Task: estimate the ML-r2SCAN, against HSE06's band edges result for aluminum substituting for silicon (Al_{Si}) in Cu2ZnSiTe2Se2 (C2).
Answer: distance of the deepest charge transition level from the closer band edge 0.139 eV

Q: What does ML-r2SCAN, against HSE06's band edges give for nitrogen substituting for silicon (N_{Si}) in SiS2 (I-42d)?
A: The distance of the deepest charge transition level from the closer band edge is 1.98 eV.